Output of a DFT surrogate for materials that may not exist

When trigonal Bi2MoO6 [P-3m1, #164] is calculated with ML-r2SCAN with spin–orbit coupling, the conduction-band spin splitting is 0.0 meV.

When monoclinic Na2La2O3S [C2, #5] is calculated with ML-r2SCAN with spin–orbit coupling, the conduction-band spin splitting is 0.0 meV.

When monoclinic Rb6IrAu5Sb4 [P2/m, #10] is calculated with ML-r2SCAN with spin–orbit coupling, the conduction-band spin splitting is 0.0 meV.

When Cs3P7 [P41] is calculated with ML-r2SCAN with spin–orbit coupling, the conduction-band spin splitting is 0.3 meV.

When triclinic Ag3AsF8 [P-1, #2] is calculated with ML-r2SCAN with spin–orbit coupling, the conduction-band spin splitting is 0.0 meV.

When monoclinic Na2SrThS4 [C2/m, #12] is calculated with ML-r2SCAN with spin–orbit coupling, the conduction-band spin splitting is 0.0 meV.

We ran ML-r2SCAN with spin–orbit coupling on monoclinic Cs2NaTl3Cl6 [C2/m, #12] and found that its conduction-band spin splitting is 0.0 meV.

When tetragonal BeGa5Si3Ge4P7 [I-42m, #121] is calculated with ML-r2SCAN with spin–orbit coupling, the conduction-band spin splitting is 0.0 meV.

When Na3MgTaO5 [P-1] is calculated with ML-r2SCAN with spin–orbit coupling, the conduction-band spin splitting is 0.0 meV.

When Sr5ZrMn4O15 [Cmm2] is calculated with ML-r2SCAN with spin–orbit coupling, the conduction-band spin splitting is 0.0 meV.

We ran ML-r2SCAN with spin–orbit coupling on trigonal RbCs5As2 [P3m1, #156] and found that its conduction-band spin splitting is 0.0 meV.

We ran ML-r2SCAN with spin–orbit coupling on trigonal PdInTlH6 [P312, #149] and found that its conduction-band spin splitting is 41.0 meV.

When orthorhombic HfW3Cl10 [Pnnm, #58] is calculated with ML-r2SCAN with spin–orbit coupling, the conduction-band spin splitting is 0.0 meV.

When triclinic Na2BH6C [P1, #1] is calculated with ML-r2SCAN with spin–orbit coupling, the conduction-band spin splitting is 0.0 meV.

We ran ML-r2SCAN with spin–orbit coupling on Al15Ge16SbO48 [Cmm2] and found that its conduction-band spin splitting is 0.0 meV.

We ran ML-r2SCAN with spin–orbit coupling on rhombohedral LiYSeS [R3m, #160] and found that its conduction-band spin splitting is 0.0 meV.

We ran ML-r2SCAN with spin–orbit coupling on rhombohedral CsAlS2 [R-3c, #167] and found that its conduction-band spin splitting is 0.0 meV.

When Sr8Ca7PdO16 [C2/m] is calculated with ML-r2SCAN with spin–orbit coupling, the conduction-band spin splitting is 0.0 meV.

When rhombohedral C6H18Au3F6N3Si3 [R3c, #161] is calculated with ML-r2SCAN with spin–orbit coupling, the conduction-band spin splitting is 0.7 meV.

We ran ML-r2SCAN with spin–orbit coupling on tetragonal KTl2PaF8 [I-4m2, #119] and found that its conduction-band spin splitting is 0.9 meV.

When monoclinic Y3Ga7SnTe9S7 [Cc, #9] is calculated with ML-r2SCAN with spin–orbit coupling, the conduction-band spin splitting is 13.0 meV.

We ran ML-r2SCAN with spin–orbit coupling on Ba4PoS3O12 [P4mm] and found that its conduction-band spin splitting is 3.8 meV.

We ran ML-r2SCAN with spin–orbit coupling on RaCa2CuZr2O8 [Pnma] and found that its conduction-band spin splitting is 0.0 meV.

When rhombohedral NaScSeTe [R3m, #160] is calculated with ML-r2SCAN with spin–orbit coupling, the conduction-band spin splitting is 0.0 meV.